- Ti4BN3 [Pm-3m]: ML-r2SCAN meta-GGA bulk modulus B_0 267 GPa
- Si₃Ge with an a-Mg₀.₆Hf₀.₄O₁.₄ overlayer: ML-r2SCAN with hybrid band edges (remark: a learned potential made the glass; this method failed a lab check) conduction band lineup (insulator measured from the semiconductor) 1.95 eV
- ZrO₂(001) [P4₂/nmc]/CdSe(110) [F4̄3m] junction: ML-r2SCAN+rVV10 with HSE06 band edges valence band lineup (film measured from the substrate) -2.55 eV
- Sb(0001) on LiYF4(101) (scheelite structure): ML-r2SCAN+rVV10 with HSE06 band edges n-type Schottky barrier height 4.47 eV
- ZrI2O6F2 [P21]: ML-r2SCAN+rVV10 effective mass of electrons 1.71 m_e
- In0.0625Ga0.9375N/Cd0.125Zn0.875O on ZnO(10−10): ML-HSE06 with spin–orbit coupling (remark: this method failed a lab check) valence band lineup (first layer measured from the second layer) -0.06 eV
- Mg2Ni4C [Fd-3m]: ML-r2SCAN meta-GGA bulk modulus B_0 157 GPa
- K3 O6 Sb2 Sm1 [P3̄m1]: ML-r2SCAN meta-GGA ΔH_f -2.16 eV per atom
- K2 Na2 P2 Zn1 [R3̄m]: ML-r2SCAN meta-GGA effective mass of electrons 0.30 m_e
- Co(0001) on Ca-terminated CaZrO₃(010): ML-r2SCAN+rVV10 with HSE06 band edges n-type Schottky barrier height 1.93 eV
- GaN with an a-Si₀.₆Ho₀.₄O₁.₈ overlayer: ML-r2SCAN with hybrid band edges (remark: a learned potential made the glass; this method failed a lab check; 4f levels left out) conduction band lineup (insulator measured from the semiconductor) 3.05 eV
- Pd4Ag3Zn [R-3m]: ML-HSE06 hybrid DFT estimated E_g 0.00 eV
- C1 Ca3 Ir2 [C2/c]: ML-DFT-LDA bulk modulus B_0 82 GPa
- Al1 Ge9 La6 Mg8 Y1 [Amm2]: ML-r2SCAN meta-GGA ΔH_f -0.71 eV per atom
- InGaP₂(110)–Gd₃Si₅ interface: ML-r2SCAN with HSE06 band edges (remark: this method failed a lab check; 4f levels left out) n-type Schottky barrier height 0.71 eV
- body-centered cubic niobium, As as a dilute alloying solute: ML-r2SCAN meta-GGA heat of solution with respect to the pure elemental solute -1.24 eV
- 2L-CdF(OH): ML-r2SCAN+rVV10 (remark: this method failed a lab check) work of separation W_sep 0.547 J/m^2
- amorphous Hf73Ti21Zr6 oxide: ML-r2SCAN with HSE06's shift (remark: a learned potential made the glass; this method failed a lab check) estimated E_Tauc 4.33 eV
- Rh1 Si1 Tm1 [P6̄2m]: ML-r2SCAN meta-GGA bulk resistivity at room temperature 34.8 uOhm cm
- Cs5 O8 Te1 V2 Y1 [P6₃/mmc]: ML-HSE06 hybrid DFT electronic contribution to the dielectric constant 3.34
- As2 Cd4 O1 [I4/mmm]: ML-r2SCAN meta-GGA (remark: without LO-TO splitting) top zone-centre optical mode 326 cm⁻¹
- Ba1 Ru4 Sn1 Sr3 Te10 [Pcca], (0 1 1)-oriented surface: ML-r2SCAN meta-GGA surface energy γ 0.51 J/m^2
- Ti2Ga3 on 6H-SiC(000-1): ML-r2SCAN with HSE06 band edges (remark: this method failed a lab check) n-type Schottky barrier height 0.96 eV
- Be1 S3 Si1 [I4̄2d], native Be interstitial (Beᵢ): ML-r2SCAN with HSE06 band edges (remark: further charges may be stable) charge-state transition level (0/1−) referenced to the VBM 3.29 eV
- NbCoGe2 [Pm-3m]: ML-r2SCAN meta-GGA estimated E_g 0.00 eV
- amorphous B55Si27P18 oxide: ML-r2SCAN+rVV10 (remark: a learned potential made the glass) formation energy E_f -2.58 eV per atom
- GaN(101̄0)–TaRu interface: ML-r2SCAN with HSE06 band edges (remark: this method failed a lab check) n-type Schottky barrier height 0.70 eV
- Ba1 In2 Mg1 Sn1 [Imm2]: ML-r2SCAN meta-GGA estimated E_g 0.00 eV
- Mg7Zn2Ga3Sn5 [P63mc]: ML-r2SCAN meta-GGA bulk modulus B_0 52 GPa
- O8 Rh3 Sc2 [C2/m]: ML-r2SCAN meta-GGA estimated E_g 0.00 eV
- BaS2O3·2H2O [P21/c]: ML-r2SCAN+D4 shear elastic modulus 14.3 GPa
- Si0.75Ge0.15625Sn0.09375/Ge on Ge(001): ML-HSE06 with spin–orbit coupling (remark: this method failed a lab check) valence band lineup (first layer measured from the second layer) -0.36 eV